| compound | space group | system | functional | isotopically pure lattice thermal conductivity [W/(m K)] |
|---|---|---|---|---|
| MgFBr | P4/nmm | at 300 K | ML-r2SCAN | 5.3 |